## L21 InCu₂Ce, (211) slab
ML-r2SCAN results
surface energy γ: 1.21 J m-2

## Ba4CaMgGe8B4O28 [Cm], (11-1) surface
ML-r2SCAN results
surface energy γ: 0.96 J m-2

## FeYbN₂ [Amm2], (102) slab
ML-PBEsol results
surface energy γ: 1.52 J m-2

## In₈Te₁₂S₃ [C2/c], (110) slab
ML-r2SCAN+rVV10 results
surface energy γ: 0.32 J m-2

## CrUOSe2 [C2/m], (101) surface
ML-PBEsol results
surface energy γ: 0.74 J m-2

## Zn₂CdSi₃As₆ [Pna2₁], (010) slab
ML-r2SCAN results
surface energy γ: 0.61 J m-2

## Bi₃CoSr₃Fr₅ [Pmn2₁], (010) slab
ML-r2SCAN+rVV10 results
surface energy γ: 0.28 J m-2

## Nd2Fe3GaSi4 [Ibam], (110) surface
ML-r2SCAN results
surface energy γ: 1.47 J m-2